Surrogate-model predictions

ML-HSE06 run on 3C-SiC, substitutional Cl on the C site next to substitutional S on the Si site finished: complex binding energy, Cl_C(+1) + S_Si(0) → Cl_C–S_Si(+1) = 2.05 eV
estimated r2SCAN run on AlN, As on the Al site paired with a Al vacancy [-3], wurtzite finished: activation energy for migration = 2.63 eV
ML-predicted r2SCAN run on CdTe (F-43m), migration of interstitial nitrogen, zinc-blende, charge +1 finished: migration barrier = 0.82 eV
ML-predicted HSE06 run on wurtzite GaN, Nb_Ga substitutional defect adjacent to the N monovacancy (remark: shallow levels aren't counted) finished: +1/0 level relative to the VBM = 2.31 eV
estimated r2SCAN run on zinc-blende GaSb, +1 state of Ti interstitial finished: migration barrier = 1.32 eV
ML-predicted HSE06 run on alpha-quartz SiO2 (P3221), Cu at an interstitial site as a nearest neighbour of a single P atom replacing O (remark: shallow levels aren't counted) finished: ε(+4/+3) referenced to the valence band edge = 0 eV
ML-estimated HSE06 run on anatase (TiO2), complex of a N atom occupying an O site and a Sn atom occupying a Ti site finished: neutral complex dissociation energy = 0.12 eV
ML-estimated HSE06 run on zircon, ZrSiO4, first-neighbour pair formed by In on the Si sublattice and the Cu-on-Zr substitution finished: binding energy (positive if they attract) (Fermi level at mid-gap) = -0.13 eV
surrogate HSE06 run on rutile GeO2, interstitial Na beside Ba on the Ge site finished: charge-conserving binding energy for Ba_Ge(-1) + Na_i(+1) → Ba_Ge–Na_i(0) = 0.85 eV
ML-estimated HSE06 run on β-Ga2O3 (C2/m), Y at a Ga site beside a Be atom occupying a Ga site finished: binding energy (positive if they attract) (Be_Ga(+1) + Y_Ga(0) → Be_Ga–Y_Ga(+1)) = 0.45 eV
ML-predicted HSE06 run on germanium, complex of Au occupying one Ge site and substitutional In on the Ge site at nearest-neighbour separation (remark: shallow levels aren't counted) finished: transition level above valence band (0/-1) = 0.16 eV
ML-r2SCAN run on GaP (F-43m), Sn migration by the interstitial mechanism, zinc-blende, charge +2 finished: kinetic barrier to long-range diffusion = 1.34 eV